{"compound": "Ti6CoSbO16", "space_group": "F-43m, no. 216", "method": "ML-r2SCAN+U, with PBEsol+U's ε∞", "static dielectric constant": 87}